Rough figures, taken from calculations and perturbed at random.

Going by approximate HSE06 with spin–orbit coupling, the segregation energy relative to the bulk for In_Si in the film at the a-Ti₀.₅₀Si₀.₅₀/Si interface (wide sample 10, site 10, coordination: 4 Ti, 3 Si) should be -2.0 eV.
As for the (V_Hf + P_Si) complex in hafnon (HfSiO₄) (remark: the host may rearrange around P_Si–v_Hf(+1); P_Si–v_Hf can rearrange into a lower defect), the metastable transition level ε(+1/0) measured from the VBM with approximate HSE06 comes out at about 1.12 eV.
Evaluating the work of separation W_sep without relaxation for crystalline Zr₃Hf on top of a-Al₂O₃ (remark: a learned potential made the glass) with approximate r2SCAN gives about 4.2 J m-2.
Within the approximate r2SCAN approximation, the activation barrier for migration along the (0 1 0) plane (upper bound) for Si migration by the interstitial mechanism in HfO2 (Pca21, polar orthorhombic, charge +4) takes the value 2.62 eV.
We consider substitutional Ga on Si site 5 (6 Ti and 3 Si neighbors) in the film of the amorphous Ti₀.₅₀Si₀.₅₀/Si contact (sample 2), for which the approximate r2SCAN (VASP, unrelaxed, k points: 2) segregation energy relative to the bulk is about -0.31 eV.
The approximate r2SCAN+rVV10 result for the interfacial work of separation of InGaP₂(001) [zincblende (100)]/SrO(100) is about 1.2 J m-2.
The activation barrier for migration along the (1 0 0) plane (upper bound) for Br interstitial migration in β-Ga₂O₃ (charge state -1) (remark: In r2SCAN a form with the displaced host atom further from the guest, or the host further rearranged, lies up to 0.2 eV below the lowest compact form), according to approximate r2SCAN, is 2.4 eV.
Question: For Y on ZnTe(001) (remark: this method failed a lab check: a barrier's change between two contacts on one III–V crystal; this method failed a lab check: a barrier's change between two nitrides or other such compounds on Si or Ge), what is the p-type barrier height in approximate r2SCAN with HSE06 band edges? Answer: 1.56 eV.
Evaluating the E_seg (from bulk Si) for interstitial bromine at the interface of silicon grown on (001)-oriented Si₀.₇₅Ge₀.₂₅ (0.83×10¹⁴ atoms/cm²) (remark: the alloy is an ordered stand-in) with approximate r2SCAN gives about -0.1 eV.
Note that the approximate r2SCAN binding energy of the complex for F_O⁺¹ + Oᵢ⁰ -> (F_O–Oᵢ)⁺¹ (energy released on pairing) for the (Oᵢ + F_O) complex in A-La₂O₃ (remark: the host may rearrange around F_O–O_i(+1)) is -0.09 eV.
The approximate PBE0 data give the metastable transition level ε(+1/0) measured from the VBM for the Si_Y defect in bixbyite Y₂O₃ as about 5.3 eV.
Approximate r2SCAN partitioning energy (bulk Al₀.₅Ga₀.₅As minus bulk GaAs) for interstitial Cu at the Al₀.₅Ga₀.₅As/GaAs(001) interface (1.56×10¹⁴ atoms/cm²): -0.31 eV.
Property: transition level ε(+2/0) measured from the VBM; system: the (Hᵢ + As_Si) complex in zinc blende Si₀.₅Ge₀.₅ (ordered mixed crystal) (remark: As_Si–H_i(0) can rearrange into a lower defect; As_Si–H_i can rearrange into a lower defect); approximate r2SCAN value: -0.35 eV.
If approximate HSE06 with spin–orbit coupling is used for In0.6875Ga0.3125As0.0625P0.9375/In0.4375Ga0.5625P on GaAs(001), the resulting conduction band offset (In₀.₄₃₇₅Ga₀.₅₆₂₅P relative to In₀.₆₈₇₅Ga₀.₃₁₂₅As₀.₀₆₂₅P₀.₉₃₇₅) is 0.22 eV.
The approximate HSE06 data give the segregation energy E_seg from the Al₀.₂₅Ga₀.₇₅N interior for P substituting for N at the Al₀.₂₅Ga₀.₇₅N/GaN(0001) heterointerface (2.85×10¹⁴ atoms/cm²) as -0.26 eV.
